# Predictions of a model fitted to DFT for possibly hypothetical materials

[ML-r2SCAN] orthorhombic Ti2ZnGe3 (Amm2), (001)-oriented surface: adsorption energy of CH3 by r2SCAN = 0.7 eV
[an ML model of the study of adsorption in HSE06 (starting from r2SCAN+rVV10's structures)] CaSc2Zn2Cu2O7 (Pnma), (010) surface: adsorption energy of CO by HSE06 = -0.5 eV
[ML-r2SCAN+rVV10] GaNbO2 (P-1): estimated band gap = 0.0 eV
[ML-r2SCAN+rVV10] trigonal RuMoSeS3 (P3m1): shear modulus = 37 GPa
[ML-HSE06 with spin–orbit coupling] interface of GaSb with MgS, (001) orientation, at the in-plane lattice constant of GaAs (remark: this method failed a lab check): hole barrier from the first layer into the second = 2.5 eV
[ML-r2SCAN+rVV10] tetragonal Rb2EuCuCl6 (I4/mmm): energy of formation = -2.1 eV per atom
[ML-r2SCAN with HSE06 band edges] Au2Ga–InGaAs2(001) interface (remark: this method failed a lab check): electron barrier = 0.1 eV
[ML-r2SCAN+U] monoclinic NiFO4·H2O (C2/c), 300 K: isotopically pure lattice thermal conductivity = 3.1 W/(m K)
[ML-r2SCAN+rVV10] VS2Cl2 homobilayer (remark: this method failed a lab check): work of separation = 0.22 J/m²
[ML-r2SCAN+rVV10] Li2CN2(101) [I4/mmm]/Na2Te(111) [Fm-3m] (remark: this method failed a lab check): work of separation = 0.4 J/m²
[an ML model of the study of a defect (r2SCAN, against HSE06's band edges)] Dy(IO3)3 (P21/c), interstitial Na (remark: further charges may be stable): defect's formation energy in mid-gap, under the growth that favours it = 1.3 eV
[ML-r2SCAN+rVV10] orthorhombic Cs3La3HgCd2Se9 (Cmcm), neutral Se monovacancy (V_Se), Se-rich regime: defect formation energy = 1.9 eV
[ML-r2SCAN+rVV10] orthorhombic LaSbS3 (Pnma), neutral S monovacancy (V_S), S-rich regime: defect formation energy = 2.0 eV
[ML-r2SCAN with HSE06 band edges] VPd2–diamond(001) interface (remark: this method failed a lab check): electron barrier = 4.0 eV
[ML-r2SCAN+rVV10 with HSE06 band edges] AgIn5Se8(001) [P-42m] on ZrO2(100) [Pca2_1], lattice match 2: valence offset (film less substrate) = 2.4 eV
[ML-RPBE] Pt3CrTe8 (C2/m), (31-2) surface: adsorption energy of N by RPBE = 1.7 eV
[an ML model of a dielectric-dependent hybrid with spin–orbit coupling] interface of BaSnO3 with PbGe0.5Hf0.5O3, (001) orientation, at the in-plane lattice constant of Ba0.5Ca0.5Hf0.75Ge0.25O3 (remark: this method failed a lab check): hole barrier from the first layer into the second = -1.4 eV
[ML-r2SCAN+rVV10 with HSE06 band edges] K(110) in contact with lithiophosphate-structured Li3PO4(010): electron barrier = 2.4 eV
[ML-r2SCAN with HSE06 band edges] cubic zinc rhodium oxide (Fd-3m), Cl on the O site (Cl_O) (remark: further charges may be stable): transition level above valence band (0/-1) = 2.7 eV
[ML-r2SCAN+rVV10] a-Si0.54Al0.46O1.22N0.37 (remark: a learned potential made the glass): density = 2.8 g/cm³
[ML-r2SCAN+rVV10 with HSE06 band edges] Sn(100) on La-ended La2SiO5(010) (X1 oxyorthosilicate structure): electron barrier = 2.4 eV
[ML-HSE06] Zn5SeS4 (I-4m2), Al on Zn's site (remark: further charges may be stable): transition level above valence band (+1/0) = 3.1 eV
[ML-r2SCAN+rVV10 with HSE06 band edges] Fm-3m Na2S(110) on P21/c TaON(100), fit 2: valence offset (film less substrate) = 0.5 eV
[ML-r2SCAN] hexagonal Ta3AsSe3 (P6_3/m), neutral Se monovacancy (V_Se), Se-rich regime: defect formation energy = 3.7 eV
[ML-HSE06] YSc3O6 (R-3): electronic permittivity = 3.8
[an ML model of a dielectric-dependent hybrid with spin–orbit coupling] interface of Sr0.5Pb0.5Hf0.25Ti0.75O3 with LaIn0.5Al0.5O3, (001) orientation, at the in-plane lattice constant of PbZrO3 (remark: this method failed a lab check): hole barrier from the first layer into the second = 0.9 eV
[ML-r2SCAN with HSE06 band edges] Nb6C5–ZnO(0001) interface (remark: this method failed a lab check): electron barrier = -0.3 eV
[ML-r2SCAN] rhombohedral Rh3PdGa4 (R3): resistivity at 300 K = 34 μΩ cm
[an ML model of a learned potential] a-Sr0.47Si0.39Ta0.14O1.2N0.26: density = 4.4 g/cm³
[ML-r2SCAN+rVV10] cubic potassium chloride (Pm-3m): mean electron mass = 0.4 electron masses
[ML-r2SCAN+rVV10] rhombohedral ordered CsLiNbSe1.5S1.5 (R3m), temperature: 300: mean lattice thermal conductivity with one isotope of each element at 300 K by the Boltzmann equation in r2SCAN = 1.6 W/(m K)
[ML-r2SCAN] I in Co at 850 K: free energy of segregation to grain boundaries = -1.2 eV